Rough figures, taken from calculations and perturbed at random.

For the interface of Ge on Si0.25Ge0.75(001) (remark: the alloy is an ordered stand-in), we find the approximate r²SCAN conduction band offset E<sub>c</sub>(Ge) − E<sub>c</sub>(Si<sub>0.25</sub>Ge<sub>0.75</sub>) to be about 0.0 eV.
In the approximate r²SCAN description of the Al<sub>0.25</sub>Ga<sub>0.75</sub>As/GaAs(001) heterojunction, the conduction band offset E<sub>c</sub>(Al<sub>0.25</sub>Ga<sub>0.75</sub>As) − E<sub>c</sub>(GaAs) is about 0.14 eV.
Going by approximate HSE, the conduction band offset E<sub>c</sub>(AlN) − E<sub>c</sub>(GaN) for the AlN/GaN(0001) heterojunction should be 1.5 eV.
For a system consisting of the Si<sub>0.5</sub>Ge<sub>0.5</sub>-on-Si(001) heterojunction (remark: the alloy is an ordered stand-in), the approximate r²SCAN conduction band offset E<sub>c</sub>(Si<sub>0.5</sub>Ge<sub>0.5</sub>) − E<sub>c</sub>(Si) is 0.09 eV.
Result for the interface of Si0.5Ge0.5 on Si(110) (remark: the alloy is an ordered stand-in), approximate r²SCAN level, conduction band offset E<sub>c</sub>(Si<sub>0.5</sub>Ge<sub>0.5</sub>) − E<sub>c</sub>(Si): -0.05 eV.
Applied to the Si<sub>0.75</sub>Ge<sub>0.25</sub>-on-Si(110) heterojunction (remark: the alloy is an ordered stand-in), approximate r²SCAN gives the conduction band offset E<sub>c</sub>(Si<sub>0.75</sub>Ge<sub>0.25</sub>) − E<sub>c</sub>(Si) as -0.16 eV.
Estimated conduction band offset E<sub>c</sub>(In<sub>0.25</sub>Ga<sub>0.75</sub>N) − E<sub>c</sub>(GaN) for the In<sub>0.25</sub>Ga<sub>0.75</sub>N/GaN(0001) heterojunction (approximate r²SCAN): -0.6 eV.
The conduction band offset E<sub>c</sub>(In<sub>0.5</sub>Ga<sub>0.5</sub>As) − E<sub>c</sub>(InP) for the In<sub>0.5</sub>Ga<sub>0.5</sub>As/InP(001) heterojunction, according to approximate HSE, is about -0.38 eV.
According to approximate r²SCAN, the conduction band offset E<sub>c</sub>(In<sub>0.5</sub>Ga<sub>0.5</sub>As) − E<sub>c</sub>(InP) for the In<sub>0.5</sub>Ga<sub>0.5</sub>As/InP(001) heterojunction equals about -0.41 eV.
Density functional theory with approximate HSE puts the conduction band offset E<sub>c</sub>(Si<sub>0.5</sub>Ge<sub>0.5</sub>) − E<sub>c</sub>(Ge) for the interface of Si0.5Ge0.5 on Ge(001) (remark: the alloy is an ordered stand-in) at about -0.26 eV.
Checked the approximate HSE conduction band offset E<sub>c</sub>(Si<sub>0.5</sub>Ge<sub>0.5</sub>) − E<sub>c</sub>(Si) for the Si<sub>0.5</sub>Ge<sub>0.5</sub>-on-Si(001) heterojunction (remark: the alloy is an ordered stand-in) and got 0.1 eV.
The approximate r²SCAN result for the conduction band offset E<sub>c</sub>(Ge) − E<sub>c</sub>(Si) of the Ge-on-Si(110) heterointerface is 0.1 eV.
Approximate HSE puts the conduction band offset E<sub>c</sub>(Si) − E<sub>c</sub>(Si<sub>0.75</sub>Ge<sub>0.25</sub>) for the interface of Si on Si0.75Ge0.25(001) (remark: the alloy is an ordered stand-in) at about -0.09 eV.
For the Si<sub>0.5</sub>Ge<sub>0.5</sub>-on-Si(110) heterojunction (remark: the alloy is an ordered stand-in), the conduction band offset E<sub>c</sub>(Si<sub>0.5</sub>Ge<sub>0.5</sub>) − E<sub>c</sub>(Si) at the approximate r²SCAN level of theory is -0.05 eV.
Applied to the Ge-on-Si(110) heterointerface, approximate r²SCAN gives the conduction band offset E<sub>c</sub>(Ge) − E<sub>c</sub>(Si) as 0.13 eV.
